Within ML-r²SCAN+rVV10, Sr$_{12}$BiCu$_{12}$Sc$_{11}$Se$_{36}$ in C2/m, No. 12 (remark: without LO-TO splitting) is found to have a highest-frequency Γ mode without LO–TO splitting of 283 cm^-1.